Rough figures, taken from calculations and perturbed at random

| Crystal | Case | Method | Charge-conserving binding energy for As_N(0) + N_i(0) → As_N–N_i(0) [eV] |
|---|---|---|---|
| wurtzite GaN | arsenic atom occupying a nitrogen site next to a N_i interstitial | approximate HSE06 | -0.15 |